Crystal  Functional  Remark  Young's modulus E [GPa]
amorphous SiMgON (35.5 at.% Si, 3.1 at.% Mg, 36.2 at.% O and 25.2 at.% N)  ML-r2SCAN+rVV10  a learned potential made the glass  142
amorphous TaTiON (17.5 at.% Ta, 14.3 at.% Ti, 60 at.% O and 8.2 at.% N)  ML-r2SCAN+rVV10  a learned potential made the glass  116
amorphous Te-Ca-Si (17 at.% Ca and 4 at.% Si, balance Te)  ML-r2SCAN+rVV10  a learned potential made the glass  21.7
amorphous Se-In-Te (17 at.% In and 9 at.% Te, balance Se)  ML-r2SCAN+rVV10  a learned potential made the glass  20.3
amorphous aluminum silicon magnesium titanium oxide (Si/(Al+Si+Mg+Ti) = 0.29, Mg/(Al+Si+Mg+Ti) = 0.2, Ti/(Al+Si+Mg+Ti) = 0.08)  ML-r2SCAN+rVV10  a learned potential made the glass  109
amorphous Se-Ge-As (40 at.% Ge and 19 at.% As, balance Se)  ML-r2SCAN+rVV10  a learned potential made the glass  30.5
amorphous Ti-Cu (44 at.% Cu, balance Ti)  ML-DFT (r2SCAN)  a learned potential made the glass; the modulus is about 15% above a fully relaxed glass's  95
amorphous aluminum barium titanium oxide (Ba/(Al+Ba+Ti) = 0.37, Ti/(Al+Ba+Ti) = 0.16)  ML-r2SCAN+rVV10  a learned potential made the glass  65
amorphous Ge78Zn22 oxide  ML-r2SCAN+rVV10  a learned potential made the glass  55
amorphous Si61Ga19Co12Al8 oxide  ML-r2SCAN+rVV10  a learned potential made the glass  68
amorphous B-N (14 at.% N, balance B, ρ = 2.156 g/cm³)  ML-r2SCAN+rVV10  a learned potential made the glass  257
amorphous barium silicon boron oxide (Si/(Ba+Si+B) = 0.19, B/(Ba+Si+B) = 0.18)  ML-r2SCAN+rVV10  a learned potential made the glass  43.8
amorphous TiSiAlON (16.6 at.% Ti, 13.6 at.% Si, 7.5 at.% Al, 43.6 at.% O and 18.7 at.% N)  ML-r2SCAN+rVV10  a learned potential made the glass  139
amorphous hafnium zirconium gallium oxide (Zr/(Hf+Zr+Ga) = 0.22, Ga/(Hf+Zr+Ga) = 0.18)  ML-r2SCAN+rVV10  a learned potential made the glass  142
amorphous Sb-S-As (36 at.% S and 17 at.% As, balance Sb)  ML-r2SCAN+rVV10  a learned potential made the glass  24.6
melt-quenched amorphous Bi0.9La0.1OxNy (N/(N+O) = 0.24)  ML-r2SCAN+rVV10  a learned potential made the glass  44.3
amorphous Ge-Se-S (29 at.% Se and 10 at.% S, balance Ge)  ML-r2SCAN+rVV10  a learned potential made the glass  44.3
amorphous zirconium lanthanum hafnium oxide (La/(Zr+La+Hf) = 0.23, Hf/(Zr+La+Hf) = 0.16)  ML-r2SCAN+rVV10  a learned potential made the glass  122
amorphous strontium silicon oxide (Si/(Sr+Si) = 0.28)  ML-r2SCAN+rVV10  a learned potential made the glass  60
amorphous Al-Ge-As (28 at.% Ge and 10 at.% As, balance Al)  ML-r2SCAN+rVV10  a learned potential made the glass  83
amorphous Zr56H44 at 2.042 g/cm³  ML-r2SCAN+rVV10  a learned potential made the glass  95
amorphous SiYBaHfON (17 at.% Si, 10.6 at.% Y, 9.8 at.% Ba, 5.1 at.% Hf, 32.2 at.% O and 25.3 at.% N)  ML-r2SCAN+rVV10  a learned potential made the glass  90
amorphous Sb51Si42La7 oxide  ML-r2SCAN+rVV10  a learned potential made the glass  63
amorphous Ta82Nb9Ba9 oxide  ML-r2SCAN+rVV10  a learned potential made the glass  83
amorphous Se-Te-Ge (31 at.% Te and 21 at.% Ge, balance Se)  ML-r2SCAN+rVV10  a learned potential made the glass  15.8
amorphous Ti-Ge-O (cation ratio Ti:Ge = 53:47)  ML-r2SCAN+rVV10  a learned potential made the glass  79
amorphous Ge-Ag-Se-Te (28 at.% Ag, 23 at.% Se and 13 at.% Te, balance Ge)  ML-r2SCAN+rVV10  a learned potential made the glass  39.9
amorphous Se-Fe-Sb-Sc (15 at.% Fe, 12 at.% Sb and 12 at.% Sc, balance Se)  ML-r2SCAN+rVV10  a learned potential made the glass  30.1
amorphous zirconium aluminum yttrium oxide (Al/(Zr+Al+Y) = 0.33, Y/(Zr+Al+Y) = 0.13)  ML-r2SCAN+rVV10  a learned potential made the glass  139
amorphous Co-Au (48 at.% Au, balance Co)  ML-DFT (r2SCAN)  a learned potential made the glass; the modulus is about 15% above a fully relaxed glass's  90
amorphous B-Ge-As (32 at.% Ge and 28 at.% As, balance B)  ML-r2SCAN+rVV10  a learned potential made the glass  94
amorphous SiB0.161N0.452 (ρ = 2.763 g/cm³)  ML-r2SCAN+rVV10  a learned potential made the glass  176